Within ML-r²SCAN+rVV10, bilayer Pt2TlS3 (remark: this method failed a lab check) is found to have a work of separation of 0.49 J m⁻². Within ML-r²SCAN, F6 Ga1 K2 Li1 (C2) is found to have an ε_∞ of 2.0.